These calculated values have been blurred a little, so none is exact.

Question: For a Zr vacancy defect paired with F incorporated on the O sublattice in ZrSiO4 (I41/amd), what is the metastable transition level below conduction band (-2/-3) in approximate hybrid DFT (HSE06)? Answer: about 5.24 eV.
Q: What is the approximate HSE06 with spin–orbit coupling hole barrier from the first layer into the second for Ge/Si, coherently strained to (001)-oriented Si? A: about 1.26 eV.
This section concerns Na as an interstitial at the interface of Ge on Si(111) (1.95×10¹⁴ per cm²), whose segregation energy (from the interior of Ge) in approximate hybrid DFT (HSE06) is about -0.07 eV.
As for the amorphous HfO2/Zn3Fe interface (remark: a learned potential made the glass), the unrelaxed work of separation with approximate DFT (r2SCAN) comes out at 1.57 J/m².
With approximate DFT (r2SCAN), the transition level above valence band (0/-2) for Mg incorporated on the Zr sublattice paired with Ge incorporated on the Zr sublattice in m-ZrO2 (remark: the host may rearrange around Ge_Zr–Mg_Zr(0)) is 0.42 eV.
The value we adopt for the approximate r2SCAN+rVV10 with HSE06 band edges conduction offset (film less substrate) of a La2O2S(0001)/AgGaSe2(101) heterostructure is 1.98 eV.
Evaluating the migration barrier (in all three dimensions) for diffusion of Au-site Pt via Au vacancies in fcc Au with approximate DFT (r2SCAN) gives about 0.9 eV.
The approximate r2SCAN with HSE06 band edges hole barrier for ZnO(000-1) covered by Zn (remark: this method failed its lab check) is 2.47 eV.
With exchange and correlation described by approximate hybrid DFT (HSE06), the segregation energy (from the interior of Ge) for the Ge/Si(110) heterostructure with an interfacial Ge or Si atom replaced by Sn (1.59×10¹⁴ per cm²) is about 0.02 eV.
As for a B vacancy defect paired with C incorporated on the N sublattice in h-BN (P63/mmc) (remark: C_N–v_B can rearrange into a lower defect; v_B can rearrange into a lower defect), the binding energy (positive if they attract) (C_N(-1) + v_B(-1) → C_N–v_B(-2)) with approximate DFT (r2SCAN) comes out at 0.1 eV.
As for Mg migration by the vacancy mechanism in Ag (Fm-3m, fcc, on Ag's site, paired with a vacancy of Ag), the vacancy formation energy with approximate DFT (r2SCAN) comes out at 1.1 eV.
The approximate r2SCAN+rVV10 functional places the unrelaxed work of separation for a TiN(100) contact to ZrS3 monolayer (remark: the sheet didn't stay whole) at about 2.5 J/m².
The approximate DFT (r2SCAN) value of the unrelaxed work of separation for crystalline Al3Ti on amorphous HfSiO4 (remark: a learned potential made the glass) is 1.76 J/m².
